Surrogate-model predictions

{"formula": "w-AlN", "case": "Se-C pair (Se(N)–C(Al))", "xc": "ML-predicted hybrid DFT (HSE06)", "Eb for C(Al)^- + Se(N)^+ ⇌ (C(Al)-Se(N))^0 (> 0 is attractive) [eV]": 2.6}
{"formula": "HfSiO4", "sg": "I41/amd", "case": "S on O's site next to Te on O's site", "xc": "surrogate hybrid DFT (HSE06)", "Eb for neutral pair from neutral constituents (> 0 is attractive) [eV]": 0.61}
{"formula": "rutile SnO2", "sg": "P42/mnm", "case": "C on Sn's site next to C on Sn's site", "xc": "ML-predicted hybrid DFT (HSE06)", "Eb for neutral pair from neutral constituents (> 0 is attractive) [eV]": 1.01}
{"formula": "ZnTe", "sg": "F-43m", "case": "In on Zn's site next to interstitial K", "xc": "ML-estimated hybrid DFT (HSE06)", "Eb for In(Zn)^+ + K(i)^+ ⇌ (In(Zn)-K(i))^2+ (> 0 is attractive) [eV]": -0.27}
{"formula": "monoclinic Ga2O3", "case": "P-Mg pair (P(Ga)–Mg(Ga))", "xc": "estimated hybrid DFT (HSE06)", "Eb for neutral pair from neutral constituents (> 0 is attractive) [eV]": 3.41}
{"formula": "Si-I", "case": "Ga-B pair (Ga(Si)–B(Si))", "xc": "surrogate hybrid DFT (HSE06)", "Eb for B(Si)^- + Ga(Si)^- ⇌ (B(Si)-Ga(Si))^2- (> 0 is attractive) [eV]": -0.45}
{"formula": "zinc-blende GaAs", "case": "Li-O pair (Li(i)–O(As))", "xc": "ML-predicted hybrid DFT (HSE06)", "Eb for O(As)^+ + Li(i)^+ ⇌ (O(As)-Li(i))^2+ (> 0 is attractive) [eV]": -0.14}
{"formula": "cubic Y2O3", "sg": "Ia-3, #206", "case": "Cl-C pair (Cl(i)–C(i))", "xc": "ML-predicted hybrid DFT (HSE06)", "Eb for C(i)^+ + Cl(i)^- ⇌ (C(i)-Cl(i))^0 (> 0 is attractive) [eV]": 1.08}